Estimated by a model fitted to DFT

compound & functional & remark & interfacial work of separation [J/m^2] \\
\hline
Fd-3m LaPt2(100) on R-3m Ba3V2O8(01-15) & surrogate r²SCAN+rVV10 & this method failed a lab check: work of separation & 1.3 \\
B2 SmRh(100) covered by hexagonal WN(0001) & surrogate r²SCAN+rVV10 & - & 5.3 \\
hexagonal Zr$_3$Al$_3$C$_5$(0001) covered by tetragonal Mo$_2$N(101) & surrogate r²SCAN+rVV10 & - & 3.5 \\
trigonal SiO$_2$(10$\bar{1}$0) covered by hexagonal WN(10$\bar{1}$0) & surrogate r²SCAN+rVV10 & this method failed a lab check: work of separation & 1.4 \\